Every entry in this file is a machine-learned estimate of what the listed functional would return, not a calculated or measured result. Some random noise has been added.

At the ML-estimated r2SCAN meta-GGA level, the segregation energy (dopant energy at the best interface site minus that inside the semiconductor) for Co on Ge (110) with bismuth at a site normally held by Ge at the interface (remark: an idealized interface) is about -1.2 eV.
Checked the ML-estimated r2SCAN meta-GGA interfacial segregation energy (energy at the preferred interface site, taking the semiconductor interior as zero) for bismuth on the Si sublattice at an interface site in the Ca/Si (111) stack (remark: an idealized interface) and got -0.8 eV.
The ML-estimated r2SCAN meta-GGA functional places the energy of segregation (dopant at the optimal interface site minus dopant in the semiconductor) for the tin-on-Si substitution at the junction of NbB2 and Si (110) (remark: an idealized interface) at about -0.83 eV.
With the ML-estimated r2SCAN meta-GGA functional, the segregation energy (minimum dopant energy over interface sites minus its energy within the semiconductor) for a single nickel interstitial at an interface site in the Cd (hcp)/Ge (100) stack (remark: an idealized interface) works out to -1.4 eV.
If ML-estimated r2SCAN meta-GGA is used for an interstitial scandium atom located at the Ge (110)/Be boundary (remark: an idealized interface), the resulting segregation energy (dopant energy at the best interface site minus that inside the semiconductor) is -2.2 eV.
The short answer is that the ML-estimated r2SCAN meta-GGA energy of segregation (dopant at the optimal interface site minus dopant in the semiconductor) for magnesium on the Si sublattice at the interface of CuTe on Si (110) (remark: an idealized interface) is -3.0 eV.
Using ML-estimated r2SCAN meta-GGA, we find that the best-site segregation energy (interface minus semiconductor interior) for one fluorine atom in an interstitial position at the plane of contact between IrGa and Si (111) (remark: an idealized interface) is about -1.8 eV.
Using ML-estimated r2SCAN meta-GGA, we find that the segregation energy (energy change on moving the dopant from inside the semiconductor to its most stable interface site) for an interstitial cobalt atom at the Si (110) face beneath a layer of TiB (remark: an idealized interface) is about -1.9 eV.
In the case of the boron interstitial placed at the CoSi-on-Si (111) interface (remark: an idealized interface), the interfacial dopant segregation energy from ML-estimated r2SCAN meta-GGA is -3.7 eV.
